Task: estimate the ML-hybrid DFT (HSE06) result for the (111) face of CaMgMo2W2O8 (C2/m) (from the bulk band edges).
Answer: ionization potential (IP) 3.96 eV

Q: What does ML-hybrid DFT (HSE06) give for the (010) surface of La2ZnTiO6 (P21/c) (from the bulk band edges)?
A: The ionization potential (IP) is 6.90 eV.

Q: What does ML-DFT (r2SCAN) give for the (110) face of CsHF2 (Pnnm) (from the bulk band edges)?
A: The ionization potential (IP) is 7.57 eV.

Q: What does ML-hybrid DFT (HSE06) give for the (110) face of BeSnAsP (I212121) (from the bulk band edges)?
A: The ionization potential (IP) is 5.34 eV.

Task: estimate the ML-DFT (r2SCAN) result for the (103) face of Ba2CaLu2O6 (I4/mmm) (from the bulk band edges).
Answer: ionization potential (IP) 3.46 eV

Task: estimate the ML-DFT (r2SCAN) result for the (100) face of CaSr2AlO4F (I4/mcm) (from the bulk band edges).
Answer: ionization potential (IP) 3.86 eV

Q: What does ML-r²SCAN+U give for the (110) face of Ag2Ni(H2P2O7)2·2H2O (P-1) (from the bulk band edges)?
A: The ionization potential (IP) is 6.70 eV.

Q: What does ML-hybrid DFT (HSE06) give for the (10-1) face of CuCd(OH)3Cl (P21/m) (from the bulk band edges)?
A: The ionization potential (IP) is 7.05 eV.

Q: What does ML-DFT (r2SCAN) give for the (710) face of Sr2Mg(BO3)2 (C2/m) (from the bulk band edges)?
A: The ionization potential (IP) is 5.76 eV.

Task: estimate the ML-hybrid DFT (HSE06) result for the (010) face of wurtz-stannite Cu2MnSiS4 (from the bulk band edges).
Answer: ionization potential (IP) 5.90 eV

Task: estimate the ML-hybrid DFT (HSE06) result for the (010) face of CuGaOS (Cc) (from the bulk band edges).
Answer: ionization potential (IP) 5.93 eV

Task: estimate the ML-DFT (r2SCAN) result for the (100) face of BiB3S6 (P1) (from the bulk band edges).
Answer: ionization potential (IP) 6.00 eV

Q: What does ML-hybrid DFT (HSE06) give for the (20-21) surface of Ba2CuAgSb2 (P-6m2) (from the bulk band edges)?
A: The ionization potential (IP) is 3.08 eV.

Q: What does ML-DFT (r2SCAN) give for the (201) face of Nd2Be2GeO7 (P-421m) (from the bulk band edges) (remark: 4f levels left out)?
A: The ionization potential (IP) is 6.50 eV.

Task: estimate the ML-hybrid DFT (HSE06) result for the (102) surface of Sr2Y2O5 (Pnnm) (from the bulk band edges).
Answer: ionization potential (IP) 4.85 eV

Q: What does ML-hybrid DFT (HSE06) give for the (11-3) face of Mg2B2S5 (P-1) (from the bulk band edges)?
A: The ionization potential (IP) is 6.76 eV.

Task: estimate the ML-DFT (r2SCAN) result for the (001) face of GaLaO3 (C2/m) (from the bulk band edges).
Answer: ionization potential (IP) 6.16 eV

Task: estimate the ML-r²SCAN+rVV10 result for the (33-1) face of C12H21NO2 (Cc) (from the bulk band edges).
Answer: ionization potential (IP) 5.40 eV

Q: What does ML-hybrid DFT (HSE06) give for the (102) face of KSrO2 (P-1) (from the bulk band edges)?
A: The ionization potential (IP) is 3.73 eV.

Task: estimate the ML-hybrid DFT (HSE06) result for the (101) face of La2CdO4 (Pnma) (from the bulk band edges).
Answer: ionization potential (IP) 5.68 eV

Q: What does ML-hybrid DFT (HSE06) give for the (001) face of MgTeBr (P2/m) (from the bulk band edges)?
A: The ionization potential (IP) is 5.78 eV.

Q: What does ML-DFT (r2SCAN) give for the (210) face of ordered Mg0.4Zn0.6Te (C2) (from the bulk band edges)?
A: The ionization potential (IP) is 5.67 eV.

Task: estimate the ML-hybrid DFT (HSE06) result for the (013) face of ordered In0.2Ga0.8Sb (Imm2) (from the bulk band edges).
Answer: ionization potential (IP) 4.67 eV

Task: estimate the ML-hybrid DFT (HSE06) result for the (100) surface of MgHg2Zn2Se5 (I-4m2) (from the bulk band edges).
Answer: ionization potential (IP) 5.98 eV